Approximate values from a learned model for materials that may not exist (not first-principles results).

We ran ML-DFT-r2SCAN on triclinic ordered PaSn0.5Ge0.5BrO4 (space group P-1) and found that its estimated least direct gap with spin-orbit coupling is 2.20 eV.

We ran ML-DFT-r2SCAN on orthorhombic Sr3Ta2Ag9P12 (space group Amm2) and found that its sunlight absorbed by an opaque piece is 58.2 %.

We ran ML-DFT-r2SCAN on monoclinic AgNbO2F2 (space group P21/m) and found that its gap slope with pressure is -33 meV/GPa.

When monoclinic P2RbS6 (space group C2/m) is calculated with ML-r2SCAN+rVV10, the volume is 26.0 Å³ per atom.

We ran ML-DFT-r2SCAN on rhombohedral LiSrAl9O15 (space group R3c) and found that its hole mass (in the ab plane) is 4.5 m_e.

When tetragonal GaCa2La (space group P4/mmm) is calculated with ML-DFT-r2SCAN, the rms Fermi velocity is 3.91 ×10⁵ m/s.

We ran ML-r2SCAN+U on monoclinic Ba2Hf4UO10 (space group P2/c) and found that its elastic constant (C44) is 74.6 GPa.

We ran ML-r2SCAN+rVV10 on monoclinic INiP2S6 (space group C2) and found that its volume is 23.6 Å³ per atom.